A fitted model's guesses for real and hypothetical materials (not calculations):

[ML-HSE] BiAs₃S₆(11-1) in P2₁/m, from the bulk band edges: ionization potential = 5.70 eV
[ML-r²SCAN] Nb₂Al₃VB₇C in C2: energy of formation = -0.50 eV per atom